## Si(001) covered by ZrCr2, with interfacial Ga
ML-r2SCAN with HSE06 band edges results
remark: this method failed a lab check
electron barrier: 0.41 eV

## ScB12 on Si(001), with segregated Sn
ML-r2SCAN with HSE06 band edges results
remark: this method failed a lab check
electron barrier: 0.32 eV

## Zr3Cu4Si2 on AlGaN2(10-10)
ML-r2SCAN with HSE06 band edges results
remark: this method failed a lab check
electron barrier: 1.60 eV

## HfN on SiGe(110)
ML-r2SCAN with HSE06 band edges results
remark: this method failed a lab check
electron barrier: 0.79 eV

## 3C-SiC(001) covered by MoN
ML-r2SCAN with HSE06 band edges results
remark: this method failed a lab check
electron barrier: 0.29 eV

## c-BN(001) covered by VAu2
ML-r2SCAN with HSE06 band edges results
remark: this method failed a lab check
electron barrier: 3.12 eV

## AlN(10-10) covered by LaPt5
ML-r2SCAN with HSE06 band edges results
remark: this method failed a lab check
electron barrier: 3.29 eV

## GaN(0001) covered by YIr
ML-r2SCAN with HSE06 band edges results
remark: this method failed a lab check
electron barrier: 0.76 eV

## Cr3Si on GaN(0001)
ML-r2SCAN with HSE06 band edges results
remark: this method failed a lab check
electron barrier: 0.74 eV

## Si(110) covered by Nb2AlC, with interfacial Ba
ML-r2SCAN with HSE06 band edges results
remark: this method failed a lab check
electron barrier: 0.28 eV

## ZnO(0001) covered by Ta2Co
ML-r2SCAN with HSE06 band edges results
remark: this method failed a lab check
electron barrier: -0.77 eV

## AlN(0001) covered by MgEr
ML-r2SCAN with HSE06 band edges results
remark: this method failed a lab check; 4f levels left out
electron barrier: 2.55 eV

## H-terminated diamond(001) covered by Ga
ML-r2SCAN with HSE06 band edges results
remark: this method failed a lab check
electron barrier: 4.91 eV

## InAs(001) covered by VPt2
ML-r2SCAN with HSE06 band edges results
remark: this method failed a lab check
electron barrier: -0.27 eV

## In2AsP(110) covered by NbCr2
ML-r2SCAN with HSE06 band edges results
remark: this method failed a lab check
electron barrier: -0.07 eV

## AlP(001) covered by YGa
ML-r2SCAN with HSE06 band edges results
remark: this method failed a lab check
electron barrier: 0.30 eV

## AlGaSb2(001) covered by NbRh3
ML-r2SCAN with HSE06 band edges results
remark: this method failed a lab check
electron barrier: 0.59 eV

## MgRh on diamond(001)
ML-r2SCAN with HSE06 band edges results
remark: this method failed a lab check
electron barrier: 4.47 eV

## Ni3Sb on AlGaN2(10-10)
ML-r2SCAN with HSE06 band edges results
remark: this method failed a lab check
electron barrier: 2.05 eV

## Si(001) covered by TiAl3, with interfacial N
ML-r2SCAN with HSE06 band edges results
remark: this method failed a lab check
electron barrier: 0.34 eV

## Si(111) covered by MoP, with interfacial Ge
ML-r2SCAN with HSE06 band edges results
remark: this method failed a lab check
electron barrier: 0.47 eV

## ZnO(000-1) covered by GdSi
ML-r2SCAN with HSE06 band edges results
remark: this method failed a lab check; 4f levels left out
electron barrier: -0.07 eV

## InGaP2(110) covered by TaB2
ML-r2SCAN with HSE06 band edges results
remark: this method failed a lab check
electron barrier: 0.65 eV

## Au2Bi on AlGaN2(10-10)
ML-r2SCAN with HSE06 band edges results
remark: this method failed a lab check
electron barrier: 1.96 eV